formula	symmetry	case	method	remark	(-1/0) defect level above the top of the valence band [eV]
ordered Ba₀.₅Sr₀.₅ZnOTe	P3m1	V(Te)	ML-hybrid DFT (HSE06)	further charges may be stable	2.46
Cu2CdSiTeS3	Cm	Sb on Te's site	ML-r²SCAN with HSE06 band edges	further charges may be stable	0.84
Rb₂SiF₆	Fm3̄m	Fᵢ	ML-r²SCAN with HSE06 band edges	further charges may be stable	3.77
ordered Mg₀.₂₅Zn₀.₇₅WO₃F₂	Cmc2₁	O(F)	ML-r²SCAN with HSE06 band edges	further charges may be stable	1.79
BaAu2SnS4	C2221	Sb on Sn's site	ML-hybrid DFT (HSE06)	further charges may be stable	0.98
MgP₂O₆	C2/c	Li(Mg)	ML-hybrid DFT (HSE06)	further charges may be stable	0.95
AgCuZnSnSe₄	I4̄	vanadium at the Sn position	ML-DD-RSH-CAM	further charges may be stable	0.29
YVO₄	I4₁/a	Mg(Y)	ML-hybrid DFT (HSE06)	further charges may be stable	0.64
Hf₂RuPdBi₂	I4̄2d	C(Bi)	ML-r²SCAN with HSE06 band edges	further charges may be stable	0.17
PdSe2O5	C2/c	Te on O's site	ML-hybrid DFT (HSE06)	further charges may be stable	2.18
CdSiP2	I-42d	Li on Cd's site	ML-r²SCAN with HSE06 band edges	further charges may be stable	0.02
ordered AlAs₀.₅P₀.₅	P4̄m2	Si(Al)	ML-hybrid DFT (HSE06)	further charges may be stable	2.17
Ba₂CaAl₂As₄	C2/m	Mg(Ca)	ML-r²SCAN+rVV10 with HSE06 band edges	further charges may be stable	1.16
KLiZnS₂	I4̄m2	V(K)	ML-r²SCAN with HSE06 band edges	further charges may be stable	0.48
SrCd₂Sb₂	Pnma	Sn(Sb)	ML-r²SCAN with HSE06 band edges	further charges may be stable	0.00
Ca₂NF	Fd3̄m	Fe(Ca)	ML-r²SCAN with HSE06 band edges	further charges may be stable	2.14